Estimated by a model fitted to DFT

Ga2O3, C_i with charge -2, β-phase by surrogate r2SCAN => migration enthalpy 1.58 eV
ZnO, As_O bound to a nearest-neighbour O vacancy in the +1 charge state, wurtzite by surrogate r2SCAN => diffusion barrier 1.84 eV
ZnSe, interstitial Ti atoms [+2], zinc-blende by ML-r2SCAN => migration enthalpy 1.24 eV
Al2O3 (space group R-3c), Fe migration by the vacancy mechanism, corundum, on Al's site, paired with a vacancy of Al, charge -2 by ML-predicted r2SCAN => diffusion barrier 2.47 eV
Mo (space group Im-3m), oxygen hopping via vacancies, bcc, on Mo's site, paired with a vacancy of Mo by ML-r2SCAN => hopping barrier for long-range diffusion 1.26 eV
Si, vacancy-mediated Au_Si (V_Si partner) [0], diamond-cubic by estimated r2SCAN => hopping barrier for long-range diffusion 1.15 eV
YOF (space group R-3m), Ti interstitial carrying total charge +2, rhombohedral by ML-estimated r2SCAN => kinetic barrier to long-range diffusion 1.8 eV
zinc-blende GaSb, interstitial P, q = -1 by ML-estimated r2SCAN => migration barrier 0.67 eV